Estimates for ideal, clean interfaces

ML-r2SCAN+rVV10 gives P4/nmm SmSF(001) on Fm-3m AgBr(110) a work of separation per unit area of 0.71 J/m2.
ML-r2SCAN+rVV10 predicts that the TiH2(112)/As2Te3(100) interface (remark: this method failed a lab check: work of separation) has a work of separation per unit area of 0.7 J/m2.
ML-r2SCAN+rVV10 gives the Tb(10-11)/Ca4P2O(001) interface (remark: this method failed a lab check: work of separation) a work of separation per unit area of 1.25 J/m2.
ML-r2SCAN+rVV10 predicts that the WB(001)/YMg(110) interface has a work of separation per unit area of 3.34 J/m2.
ML-r2SCAN+rVV10 gives the MnAs(10-10)/Y6WO12(11-20) interface (remark: this method failed a lab check: work of separation) a work of separation per unit area of 0.68 J/m2.
ML-r2SCAN+rVV10 predicts that Be(0001) on Ta-ended TaN(10−11) (tungsten carbide structure) (remark: this method has passed no lab check, and failed one on pairs that react) has an interface separation energy of 4 J/m2.
ML-r2SCAN+rVV10 gives the HfSi2(001)/KrF2(112) interface (remark: this method failed a lab check: work of separation) a work of separation per unit area of 3.72 J/m2.
ML-r2SCAN+rVV10 predicts that the Cr5B3(001)/TiRe(111) interface has a work of separation per unit area of 5.78 J/m2.
ML-r2SCAN+rVV10 gives the Zr3Te(110)/CaZrO3(100) interface (remark: this method failed a lab check: work of separation) a work of separation per unit area of 2.14 J/m2.
ML-r2SCAN+rVV10 predicts that the MoC(11-20)/Ti3Al(0001) interface has a work of separation per unit area of 5.63 J/m2.
ML-r2SCAN+rVV10 gives the MoSi2(001)/Ti2InN(0001) interface a work of separation per unit area of 4.7 J/m2.
ML-r2SCAN+rVV10 predicts that Im-3m Cr(110) on Ima2 Sr2In2O5(100) (remark: this method failed a lab check: work of separation) has a work of separation per unit area of 3.42 J/m2.
ML-r2SCAN+rVV10 gives P6/mmm YB2(10-10) on I4/mcm Ta2Si(112) a work of separation per unit area of 5.63 J/m2.
ML-r2SCAN+rVV10 predicts that the LiPb(11-20)/ZrH2(101) interface has a work of separation per unit area of 1.2 J/m2.
ML-r2SCAN+rVV10 gives the RuAl(110)/BaWO4(112) interface (remark: this method failed a lab check: work of separation) a work of separation per unit area of 0.86 J/m2.
ML-r2SCAN+rVV10 predicts that R-3m Sb2Te3(0001) on P63/m Sr3GaN3(10-11) has a work of separation per unit area of 0.62 J/m2.
ML-r2SCAN+rVV10 predicts that the cubic GeTe(100)/BaHBr(001) interface has a work of separation per unit area of 0.23 J/m2.
ML-r2SCAN+rVV10 predicts that the Nb3Sn(110)/Pt(111) interface has a work of separation per unit area of 6.06 J/m2.
ML-r2SCAN+rVV10 gives the ZrAl3(001)/YbIn(110) interface a work of separation per unit area of 2.12 J/m2.
ML-r2SCAN+rVV10 predicts that the Pt2Si(112)/Mo2B(001) interface has a work of separation per unit area of 4.27 J/m2.
ML-r2SCAN+rVV10 gives the WC(11-20)/Hf5Te4(110) interface a work of separation per unit area of 2.31 J/m2.
ML-r2SCAN+rVV10 predicts that I4/mmm Pa(110) on R-3c Zr3O(0001) has a work of separation per unit area of 3.71 J/m2.
ML-r2SCAN+rVV10 gives P4/mmm FeNi(001) on P4/mmm PdHg(110) a work of separation per unit area of 2.9 J/m2.
ML-r2SCAN+rVV10 gives the Hf(0001)–Al2O3(01−12) (corundum structure) interface (remark: this method failed a lab check: a work of adhesion's change between two substrates) an interface separation energy of 2.25 J/m2.
ML-r2SCAN+rVV10 gives the PaAs(100)/SrHg(111) interface a work of separation per unit area of 1.15 J/m2.
ML-r2SCAN+rVV10 predicts that the Ru(0001)/LaH2(111) interface has a work of separation per unit area of 2.86 J/m2.
ML-r2SCAN+rVV10 gives the Xe(110)/KLuS2(10-14) interface a work of separation per unit area of 0.15 J/m2.
ML-r2SCAN+rVV10 gives P-62m TaN(10-11) on Immm Ti3B4(001) a work of separation per unit area of 3.55 J/m2.
ML-r2SCAN+rVV10 predicts that the Pt2Si(101)/LiF(100) interface (remark: this method failed a lab check: work of separation) has a work of separation per unit area of 0.34 J/m2.
ML-r2SCAN+rVV10 gives the cubic SrZrO3(100)/CuGaO2(11-20) interface a work of separation per unit area of 1.54 J/m2.
ML-r2SCAN+rVV10 predicts that the YGa2(10-11)/TmOI(001) interface (remark: this method failed a lab check: work of separation) has a work of separation per unit area of 0.47 J/m2.
ML-r2SCAN+rVV10 gives the polar orthorhombic ZrO2(110)/MgNb2O6(010) interface a work of separation per unit area of 2.03 J/m2.